ordered Cs0.25Rb0.25Na0.5I [P2/m] by ML-r2SCAN+rVV10 => conduction-band effective mass 0.3 mₑ
V(110)/TiSi-terminated Ti5Si3(0001) (Mn5Si3 type) by ML-r2SCAN+rVV10 (remark: this method failed a lab check) => work of separation W_sep 4.5 J m⁻²
HgSeS4 [Cmcm] by ML-r²SCAN => estimated E_gap 1.1 eV
AgBiTeSe [P3m1] by ML-HSE => estimated E_gap 1.1 eV